Machine-learning estimates for materials that may not exist

[ML-r2SCAN] GdNbSiN4 (Cc) (remark: without LO-TO splitting): top zone-centre optical mode = 978 cm⁻¹
[ML-r2SCAN with HSE06's shift] amorphous zirconium hafnium barium oxynitride (Hf/(Zr+Hf+Ba) = 0.14, Ba/(Zr+Hf+Ba) = 0.07, N/(N+O) = 0.27) (remark: a learned potential made the glass; this method failed a lab check): predicted E_Tauc = 3.47 eV
[ML-r2SCAN+U+rVV10] MnBrI (C2/m): CBM effective mass = 1.43 m₀
[ML-r2SCAN+U] HgCdMnO4 (Cmmm), (120) surface: ionization potential (IP) = 5.93 eV
[ML-r2SCAN+U] CaCo(GeO3)2 (R-3), (10-14)-oriented surface: surface formation energy = 0.95 J m⁻²
[an ML model of the study of adsorption in HSE06+D4 (starting from r2SCAN's structures)] La2P2Si (C2/c), (31-1)-oriented surface: adsorption energy ΔE_F calculated with HSE06+D4 = -2.01 eV
[ML-r2SCAN+rVV10] PdN2F3 (C2/m): valence-band hole effective mass = 2.92 m₀
[ML-r2SCAN with HSE06 band edges] Ga2Si2AgTe7 (P4_3), Ga-site vacancy, at the defect's most favorable μ limit (remark: further charges may be stable): formation energy for EF in the middle of the band gap = 0.98 eV
[ML-r2SCAN+rVV10 with HSE06 band edges] hexagonal Ti2AlC(0001)/tetragonal AcOBr(001) interface (remark: this method failed a lab check): electron barrier height = 0.98 eV
[ML-HSE06] zircon (ZrSiO4), H-for-O substitution (remark: further charges may be stable): (0/−) acceptor level above the valence band = 5.51 eV
[ML-HSE06] LiMg6GaTe8 (F-43m), Mg-site vacancy (remark: further charges may be stable): (0/−) acceptor level above the valence band = 0.82 eV
[ML-r2SCAN] Ba3Fe2ZrO8 (P-3m1), (01-12)-oriented surface: surface formation energy = 0.84 J m⁻²
[ML-HSE06 + SOC] In0.9375Ga0.0625As0.5625P0.4375/ZnS0.25Se0.4375Te0.3125 on InP(110) (remark: this method failed a lab check): valence-band offset (In0.9375Ga0.0625As0.5625P0.4375 minus ZnS0.25Se0.4375Te0.3125) = 0.38 eV
[ML-r2SCAN+rVV10 with HSE06 band edges] tetragonal Ba3In2O6(001) with a cubic RbH(100) overlayer: valence-band offset (RbH minus Ba3In2O6) = 0.11 eV
[ML-r2SCAN] FeSbO2 (R-3m), (01-15)-oriented surface: surface formation energy = 0.56 J m⁻²
[ML-r2SCAN+rVV10] Cs5S2I (I4/mcm), (001)-oriented surface: ionization potential (IP) = 2.94 eV
[an ML model of a dielectric-dependent hybrid + SOC] Ba0.5Ca0.5SnO3–Sr0.5Pb0.5HfO3 heterointerface, coherently strained to (001)-oriented PrScO3 (remark: this method failed a lab check): valence-band offset (Ba0.5Ca0.5SnO3 minus Sr0.5Pb0.5HfO3) = -1.58 eV
[ML-HSE06] FeMoF6 (P1): predicted energy band gap = 1.50 eV
[ML-r2SCAN+rVV10] LaZrNb3O11 (C2): shear modulus G = 55 GPa
[ML-r2SCAN+rVV10] 1L MoTe2 supported on Al(111): unrelaxed work of separation W_sep = 0.43 J m⁻²
[ML-r2SCAN+rVV10 with HSE06 band edges] spinel ZnCr2O4(110) with a tetragonal SrMoO4(001) overlayer, lattice match 2: valence-band offset (SrMoO4 minus ZnCr2O4) = -2.02 eV
[ML-r2SCAN] Ni3AuAs4 (Pm): bulk resistivity at room temperature = 27.8 μΩ-cm
[ML-r2SCAN] stack with a mixed oxide of potassium (75%) and phosphorus (25%) between amorphous SiO2 and amorphous HfO2 (remark: a learned potential made the glass; this method failed a lab check; the HfO2 is largely crystalline): shift in threshold voltage = -1.569 V
[ML-r2SCAN] iridium (Ir) (Im-3m), dilute S impurity: solution energy relative to the elemental solute = 2.80 eV
[ML-r2SCAN+rVV10] CoH16Pt4C6N6O6 (I-4) (remark: without LO-TO splitting): top zone-centre optical mode = 3775 cm⁻¹
[ML-r2SCAN] amorphous Y0.56Si0.44O1.72 (remark: a learned potential made the glass): predicted band gap Eg including band-tail states = 4.58 eV
[ML-r2SCAN] Nb3Y on amorphous ZrO2 (remark: a learned potential made the glass; this method failed a lab check): metal gate effective work function = 3.62 eV
[ML-r2SCAN] CuC3N4H5S (P2_1/c): total (electronic + ionic) dielectric constant = 4.82
[ML-r2SCAN+D4] Ba2RhGe (R3m), (0001) surface: work function = 2.58 eV
[ML-r2SCAN with HSE06 band edges] Zr5Ge3 on Si(110) (remark: this method failed a lab check): electron barrier height = 0.33 eV
[ML-r2SCAN and HSE06] Cs2NbF6 (P1): total (electronic + ionic) dielectric constant = 6.8
[ML-r2SCAN+rVV10] BL TaOBr2 (remark: this method failed a lab check): interlayer separation energy = 0.234 J m⁻²